# ML estimates for possibly hypothetical materials (not first-principles results)

Calculations on Mg3Ta2O8 [C2/c, no. 15] with ML-r2SCAN (remark: without LO-TO splitting) yield a top zone-centre optical mode of 839 cm^-1. Calculations on Mg3Zn2HgSe6 [C2/m, no. 12] with ML-r²SCANh (remark: without LO-TO splitting) yield a top zone-centre optical mode of 282 cm^-1. Calculations on KMnPO4 [P-1, no. 2] with ML-r²SCAN+U (remark: without LO-TO splitting) yield a top zone-centre optical mode of 1116 cm^-1. Calculations on Na2BeSiTe4 [I-42m, no. 121] with ML-r2SCAN (remark: without LO-TO splitting) yield a top zone-centre optical mode of 440 cm^-1. Calculations on RuSi3As3 [P2_1, no. 4] with ML-r2SCAN (remark: without LO-TO splitting) yield a top zone-centre optical mode of 453 cm^-1. With ML-r²SCAN+U, we obtain for CuScO2 [Pmmn] (remark: without LO-TO splitting) a top zone-centre optical mode of 695 cm^-1. With ML-r2SCAN, we obtain for In3Al2N5 [Pna21] (remark: without LO-TO splitting) a top zone-centre optical mode of 748 cm^-1. Calculations on Lu4HfSi3O14 [P4_12_12, no. 92] with ML-r2SCAN (remark: without LO-TO splitting) yield a top zone-centre optical mode of 1008 cm^-1.